Surrogate-model predictions

- c-Si, N–vacancy complex (N_i–V_Si): ML-HSE06 complex binding energy ((V_Si–N_i)^{•} formed from V_Si^{×} + N_i^{•}, isolated defects minus complex) 2.62 eV
- InGaZnO4 (space group P2/m), Se–P complex (Se_O–P_Ga), ordered arrangement of the alloy atoms: ML-HSE06 complex binding energy (Fermi energy at mid-gap, isolated defects minus complex) 0.1 eV
- monoclinic ZrO2, Cr–Cl complex (Cr_i–Cl_O): ML-HSE06 (remark: shallow levels aren't counted) charge-state transition level (+2/+3) referenced to the VBM 2.56 eV
- zinc-blende CdTe, S–Nb complex (S_Te–Nb_Cd): ML-estimated HSE06 (remark: shallow levels aren't counted) charge-state transition level (0/+1) referenced to the VBM 1.35 eV
- β-Si3N4, O–I complex (O_N–I_N): ML-predicted HSE06 (remark: shallow levels aren't counted) charge-state transition level (+1/+3) referenced to the VBM 2.5 eV
- cubic AlAs, H–Sb complex (H_i–Sb_Al): ML-estimated HSE06 complex binding energy ((Sb_Al–H_i)^{•••} formed from Sb_Al^{••} + H_i^{•}, isolated defects minus complex) -0.69 eV
- rhombohedral LaAlO3, Ga–Fe complex (Ga_Al–Fe_Al): surrogate HSE06 (remark: shallow levels aren't counted) charge-state transition level (+2/+3) referenced to the VBM 0.01 eV
- hexagonal BN, Ge–C complex (Ge_B–C_N): ML-predicted HSE06 (remark: shallow levels aren't counted) charge-state transition level (0/+1) referenced to the VBM 0.79 eV
- molybdenite (MoS2) (space group P63/mmc), vacancy–Fe complex (V_Mo–Fe_Mo): ML-estimated HSE06 complex binding energy (Fermi energy at mid-gap, isolated defects minus complex) 0.09 eV
- corundum (Al2O3), Mo–Be complex (Mo_Al–Be_Al): ML-predicted HSE06 (remark: shallow levels aren't counted) charge-state transition level (−2/−1) referenced to the VBM 6.76 eV
- monoclinic HfO2 (space group P21/c), N–Co complex (N_i–Co_i): estimated HSE06 (remark: shallow levels aren't counted) charge-state transition level (−2/−1) referenced to the VBM 3.59 eV
- cubic GaAs, Y–Ag complex (Y_Ga–Ag_Ga): estimated HSE06 (remark: shallow levels aren't counted) charge-state transition level (−2/−1) referenced to the VBM 0.58 eV
- diamond-cubic C, V_C-mediated Y_C diffusion, q = -1: ML-r²SCAN migration barrier 9.12 eV
- tetragonal GeO2, Li–Al complex (Li_Ge–Al_Ge): ML-estimated HSE06 (remark: shallow levels aren't counted) charge-state transition level (−2/−1) referenced to the VBM 1.34 eV
- zircon (ZrSiO4), Ge–Al complex (Ge_Si–Al_Zr): ML-estimated HSE06 complex binding energy ((Al_Zr–Ge_Si)′′′ formed from Al_Zr′ + Ge_Si′′, isolated defects minus complex) -0.18 eV
- alpha-quartz SiO2 (space group P3221), Nb on Si's site next to a vacancy of Si: ML-predicted HSE06 (remark: shallow levels aren't counted) charge-state transition level (−2/−1) under the CBM 2.45 eV
- diamond-cubic Ge (space group Fd-3m), Sb–C complex (Sb_Ge–C_Ge): estimated HSE06 complex binding energy ((C_Ge–Sb_Ge)^{×} formed from C_Ge^{×} + Sb_Ge^{•} + e⁻, isolated defects minus complex) 0.06 eV
- cubic BAs (space group F-43m), Mo on B's site next to a vacancy of As: ML-HSE06 complex binding energy ((Mo_B–V_As)^{×} formed from Mo_B^{•} + V_As′, isolated defects minus complex) 3.18 eV
- zircon-type HfSiO4, Au_i migration, q = +2: ML-HSE06 migration barrier 0.57 eV
- wurtzite AlN, Nb–Ge complex (Nb_Al–Ge_Al): ML-estimated HSE06 complex binding energy ((Ge_Al–Nb_Al)^{•••} formed from Ge_Al^{•} + Nb_Al^{••}, isolated defects minus complex) -1.05 eV
- zinc-blende ZnSe (space group F-43m), Cl on Se's site next to Zr on Zn's site: surrogate HSE06 complex binding energy (neutral pair from neutral constituents, isolated defects minus complex) 0.43 eV
- 4H-SiC, Cd_i migration, q = 0: ML-estimated r²SCAN migration barrier 1.71 eV
- rhombohedral YOF, Sb_i migration, q = +3: estimated r²SCAN migration barrier 2.11 eV
- cubic Y2O3 (space group Ia-3), As on O's site next to Cl on O's site: ML-estimated HSE06 complex binding energy ((As_O–Cl_O)′′ formed from As_O′ + Cl_O′, isolated defects minus complex) 0.4 eV
- fluorite-type CaF2, Sn_i migration, q = +4: surrogate HSE06 migration barrier 2.79 eV
- ZnS (space group F-43m), Pd migration by the interstitial mechanism, zinc-blende, charge 0: ML-predicted HSE06 migration barrier 0.55 eV
- ordered Hf0.5Zr0.5O2 (space group Pc), W–Be complex (W_Hf–Be_Zr), ordered arrangement of the alloy atoms: estimated HSE06 complex binding energy (Fermi level at the host's own trapped hole's level, isolated defects minus complex) 0.24 eV
- monoclinic Ga2O3, O–Na complex (O_i–Na_i): ML-estimated HSE06 complex binding energy (neutral pair from neutral constituents, isolated defects minus complex) 1.51 eV
- 2H-WSe2 (space group P63/mmc), N–In complex (N_i–In_W): ML-HSE06 complex binding energy (Fermi energy at mid-gap, isolated defects minus complex) 1.2 eV
- zinc-blende ZnTe, V_Zn-mediated Fe_Zn diffusion, q = -1: surrogate r²SCAN migration barrier 1.29 eV
- zinc-blende InP (space group F-43m), Sn–Mo complex (Sn_In–Mo_In): surrogate HSE06 complex binding energy (neutral pair from neutral constituents, isolated defects minus complex) 0.3 eV
- rutile (TiO2), Hf–Be complex (Hf_Ti–Be_Ti): estimated HSE06 complex binding energy ((Be_Ti–Hf_Ti)′′ formed from Be_Ti′′ + Hf_Ti^{×}, isolated defects minus complex) 0.05 eV